These calculated values have been blurred a little, so none is exact

{"formula": "3C-SiC", "sg": "F-43m", "case": "N on C's site next to O on C's site", "xc": "approximate HSE06", "(3+/2+) thermodynamic transition level above the valence band edge [eV]": 1.28}
{"formula": "α-Al2O3", "sg": "R-3c", "case": "Mg on Al's site next to Zn on Al's site", "xc": "approximate HSE06", "(+/0) thermodynamic transition level above the valence band edge [eV]": 0.36}
{"formula": "hexagonal BN", "case": "silicon–aluminum defect pair (SiB–AlB)", "xc": "approximate HSE06", "(+/0) thermodynamic transition level above the valence band edge [eV]": 2.88}
{"formula": "monoclinic HfO2", "sg": "P21/c, No. 14", "case": "tungsten–silicon defect pair (WHf–SiHf)", "xc": "approximate HSE06", "remark": "some electrons of Si_Hf–W_Hf(-3) may be the host's own", "(3-/4-) thermodynamic transition level above the valence band edge [eV]": 5.81}